At the ML-r²SCAN level, AlBaInPd2 in No. 11 shows an average sound velocity of 1.65 km s⁻¹.

According to ML-r²SCAN+rVV10, BeP2Sr2 in No. 36 has an average sound velocity of 3.45 km s⁻¹.

At the ML-r²SCAN+rVV10 level, GaP3Ra3 in No. 62 shows an average sound velocity of 2.03 km s⁻¹.

According to ML-r²SCAN, AlIr2SrY in No. 44 has an average sound velocity of 2.39 km s⁻¹.

According to ML-r²SCAN, AgCu4Mg in No. 216 has an average sound velocity of 2.70 km s⁻¹.

According to ML-r²SCAN, Sc4In3Ge in Pmm2 has an average sound velocity of 2.82 km s⁻¹.

According to ML-r²SCAN, Cu5SbAsO10 in P-1 has an average sound velocity of 3.28 km s⁻¹.

According to ML-r²SCAN, Be2Cu2Ge3O9 in No. 15 has an average sound velocity of 3.68 km s⁻¹.

At the ML-r²SCAN level, Ca2Ge3Ir4Ru in No. 115 shows an average sound velocity of 2.56 km s⁻¹.

At the ML-r²SCAN+rVV10 level, Pb2Mg3O2(CO3)2(SeO3)2 in Cmc21 shows an average sound velocity of 2.77 km s⁻¹.

At the ML-r²SCAN level, BiS3Se4Y8 in No. 166 shows an average sound velocity of 3.09 km s⁻¹.

According to ML-r²SCAN, Cr3In2Ge in P63/mmc has an average sound velocity of 2.91 km s⁻¹.

According to ML-r²SCAN, LaSi2Ta2 in No. 139 has an average sound velocity of 3.02 km s⁻¹.

According to ML-r²SCAN, GaLa3Rh2 in No. 123 has an average sound velocity of 1.54 km s⁻¹.

According to ML-r²SCAN, Ta2Zn8Pd2Au5 in I-4 has an average sound velocity of 2.06 km s⁻¹.

According to ML-r²SCAN, CuMg3Pd4Y2 in No. 115 has an average sound velocity of 2.04 km s⁻¹.

At the ML-r²SCAN level, Li2B3O4N in Cmc21 shows an average sound velocity of 6.82 km s⁻¹.

At the ML-r²SCAN level, AuBe3La3 in No. 12 shows an average sound velocity of 1.67 km s⁻¹.

According to ML-r²SCAN, TaLu(CO3)2 in C2/c has an average sound velocity of 3.14 km s⁻¹.

At the ML-r²SCAN level, SSe3Zr5 in No. 193 shows an average sound velocity of 3.28 km s⁻¹.

At the ML-r²SCAN level, Ag2ZnGa in Fm-3m shows an average sound velocity of 1.58 km s⁻¹.

According to ML-r²SCAN, Ca4GaLa5 in No. 123 has an average sound velocity of 2.14 km s⁻¹.

According to ML-r²SCAN, Y4Ni3Ge in Pmm2 has an average sound velocity of 2.29 km s⁻¹.

According to ML-r²SCAN, NiRhSc in No. 74 has an average sound velocity of 3.25 km s⁻¹.

According to ML-r²SCAN+rVV10, AlBe2F5 in No. 15 has an average sound velocity of 3.53 km s⁻¹.

According to ML-r²SCAN, Co4NbTe4 in I4/m has an average sound velocity of 2.16 km s⁻¹.

At the ML-r²SCAN level, Pd5PtSi2Sn in No. 19 shows an average sound velocity of 2.40 km s⁻¹.

At the ML-r²SCAN+U level, Cd2O6WZr in No. 139 shows an average sound velocity of 3.37 km s⁻¹.

At the ML-r²SCAN level, Pb2LuSc3O8 in P21 shows an average sound velocity of 3.04 km s⁻¹.

At the ML-r²SCAN level, Mg3Rh4Ru in No. 147 shows an average sound velocity of 3.32 km s⁻¹.

According to ML-r²SCAN, Ba3Ge2O7 in No. 139 has an average sound velocity of 3.49 km s⁻¹.

At the ML-r²SCAN level, NPu2Zn in No. 63 shows an average sound velocity of 2.12 km s⁻¹.